These notes report only estimates from a machine-learned model of what the named methods would give, not calculations or measurements. Some random noise has been added.

We report the estimated DFT-r2SCAN work of separation (relaxed separated slabs minus the joined interface, per unit area, with the impurity on its preferred side) for the Sb(0001)-on-Ta-terminated ε-Fe2N-structured Ta2N(0001) interface carrying 0.67 ML of C (remark: not checked against measurements) as about 1.6 J/m2.
The entry for a defect pair of Li in an interstitial position and As substituting for Te (Li_i–As_Te) in cubic ZnTe records the estimated DFT-HSE06 E_b (neutral pair from neutral constituents, positive = bound) as 2.2 eV.
The estimated DFT-r2SCAN number for the dopant segregation energy of one N atom in an interstitial position at the Ti2Pd/SiGe(100) interface (remark: an idealized interface) is -2.4 eV.
For the Zn-on-Si substitution at the boundary between Si(111) and a film of Er5Si3 (remark: an idealized interface), estimated DFT-r2SCAN gives the segregation energy (best interface site versus semiconductor bulk, negative values favour pile-up) as -1.9 eV.
Going by estimated DFT-HSE06, the binding energy for neutral defects (positive = bound) for Bi on N's site next to interstitial Zr in wurtzite GaN (P63mc) should be 0.53 eV.
Entry for the Rh(001)/lithium niobate-structured LiNbO3(11-20) junction incorporating Cr at 11.0 atoms per nm² (remark: this method failed a lab check: a work of adhesion's change between two substrates): estimated r²SCAN+rVV10 work of adhesion (energy per area to part the interface into relaxed surfaces, leaving the impurity where the energy is lower) = about 2.79 J/m2.
Estimated DFT-r2SCAN segregation energy for a single Na interstitial at the junction of AuAl2 and Si(100) (remark: an idealized interface): -0.8 eV.
